{"compound": "MnPt5As", "space_group": "P4/mmm", "method": "ML-r2SCAN meta-GGA", "transverse sound speed [km/s]": 2.14}
{"compound": "intermetallic Ta5Bi3", "space_group": "C2/m", "method": "ML-r2SCAN meta-GGA", "transverse sound speed [km/s]": 1.48}
{"compound": "Bi3Zn2As3O14", "space_group": "R-3m", "method": "ML-r2SCAN meta-GGA", "transverse sound speed [km/s]": 2.80}
{"compound": "Ge3MoN4", "space_group": "C2", "method": "ML-r2SCAN meta-GGA", "transverse sound speed [km/s]": 3.56}
{"compound": "NbSSi", "space_group": "I4/mmm", "method": "ML-r2SCAN+rVV10", "transverse sound speed [km/s]": 3.58}
{"compound": "lanthanum indium selenide LaInSe2", "space_group": "Fd-3m", "method": "ML-r2SCAN+rVV10", "transverse sound speed [km/s]": 1.87}
{"compound": "Zr6FeAg2", "space_group": "Amm2", "method": "ML-r2SCAN meta-GGA", "transverse sound speed [km/s]": 1.96}
{"compound": "intermetallic SrNiIn6", "space_group": "P4/mmm", "method": "ML-r2SCAN meta-GGA", "transverse sound speed [km/s]": 1.92}
{"compound": "calcium palladium fluoride CaPd2F8", "space_group": "I422", "method": "ML-r2SCAN meta-GGA", "transverse sound speed [km/s]": 2.25}
{"compound": "P3PdZn2", "space_group": "P6_3mc", "method": "ML-r2SCAN meta-GGA", "transverse sound speed [km/s]": 2.61}
{"compound": "Sr2La2Ho3Zn5Co2", "space_group": "R-3m", "method": "ML-r2SCAN meta-GGA", "transverse sound speed [km/s]": 1.78}
{"compound": "intermetallic Dy2Ni2La", "space_group": "P4/mbm", "method": "ML-r2SCAN meta-GGA", "transverse sound speed [km/s]": 1.51}
{"compound": "La4SiTe2Se", "space_group": "P2/m", "method": "ML-r2SCAN+rVV10", "transverse sound speed [km/s]": 2.39}
{"compound": "Ba3GaTe3Au2O18", "space_group": "P-31c", "method": "ML-r2SCAN meta-GGA", "transverse sound speed [km/s]": 2.30}
{"compound": "Pd3AuS2", "space_group": "R32", "method": "ML-r2SCAN meta-GGA", "transverse sound speed [km/s]": 1.56}
{"compound": "MoO2Cl2", "space_group": "Cc", "method": "ML-r2SCAN+rVV10", "transverse sound speed [km/s]": 2.01}
{"compound": "W40IrZn4Sc28Mg7", "space_group": "P4/mmm", "method": "ML-r2SCAN meta-GGA", "transverse sound speed [km/s]": 2.34}
{"compound": "Ca2TaSbO7", "space_group": "Cm", "method": "ML-r2SCAN meta-GGA", "transverse sound speed [km/s]": 3.85}
{"compound": "Zr6V3Ag4Se19", "space_group": "C2/m", "method": "ML-r2SCAN+rVV10", "transverse sound speed [km/s]": 1.60}
{"compound": "manganese copper antimonide Mn2Cu3Sb4", "space_group": "P-3m1", "method": "ML-r2SCAN meta-GGA", "transverse sound speed [km/s]": 1.95}
{"compound": "strontium gallium titanium oxide Sr2GaTiO5", "space_group": "Cc", "method": "ML-r2SCAN+U", "transverse sound speed [km/s]": 3.38}
{"compound": "Y4GeGa4", "space_group": "C2/m", "method": "ML-r2SCAN meta-GGA", "transverse sound speed [km/s]": 3.09}
{"compound": "Ag2CaGeS4", "space_group": "Pmn21", "method": "ML-r2SCAN+rVV10", "transverse sound speed [km/s]": 1.74}
{"compound": "strontium barium antimonide SrBa2Sb2", "space_group": "P-3m1", "method": "ML-r2SCAN+rVV10", "transverse sound speed [km/s]": 1.58}
{"compound": "intermetallic Sr3Al2CuZn3", "space_group": "P-62m", "method": "ML-r2SCAN meta-GGA", "transverse sound speed [km/s]": 2.09}
{"compound": "Fe2Al3Sm2Li2Ge", "space_group": "Cmmm", "method": "ML-r2SCAN meta-GGA", "transverse sound speed [km/s]": 3.02}
{"compound": "Sr2GaTe12Pd15Rh", "space_group": "R3m", "method": "ML-r2SCAN+rVV10", "transverse sound speed [km/s]": 1.54}
{"compound": "intermetallic Au3Ni3Ga", "space_group": "C2/m", "method": "ML-r2SCAN meta-GGA", "transverse sound speed [km/s]": 1.64}
{"compound": "ZrBa4Te3S3", "space_group": "P-1", "method": "ML-r2SCAN+rVV10", "transverse sound speed [km/s]": 1.97}
{"compound": "lanthanum copper silver phosphide La2Cu4AgP3", "space_group": "P-4m2", "method": "ML-r2SCAN meta-GGA", "transverse sound speed [km/s]": 2.55}
{"compound": "Sm3Y5O12", "space_group": "P1", "method": "ML-r2SCAN meta-GGA", "transverse sound speed [km/s]": 3.26}
{"compound": "yttrium palladium carbide Y6Pd2C", "space_group": "P2_1/c", "method": "ML-r2SCAN meta-GGA", "transverse sound speed [km/s]": 1.94}